Surrogate-model predictions

Formula  Method  Remark  Work of separation [J/m²]
Mg-terminated MgB2(0001) (aluminium diboride structure) with a CuZn(110) overlayer  surrogate r²SCAN+rVV10  this method has passed no lab check, and failed one on pairs that react  2.4
SmRh(110)/YSF(0001) junction  surrogate r²SCAN+rVV10  this method failed a lab check: work of separation  1.2
InP(111)B/Se(10-10) junction  surrogate r²SCAN+rVV10  -  0.8
SiC(111)B (F-43m)/SrAl4O7(110) junction  surrogate r²SCAN+rVV10  -  2.4